Estimated by a model fitted to DFT

bixbyite In2O3 in Ia-3, interstitial Cr beside Cd replacing an In atom; surrogate HSE06; binding energy (positive if they attract) (Cd_In(0) + Cr_i(+3) → Cd_In–Cr_i(+3)) 1.14 eV